IrCu5Zn2 (Pbam) was studied in ML-r2SCAN, where its formation energy with spin-orbit coupling equals -0.09 eV/atom.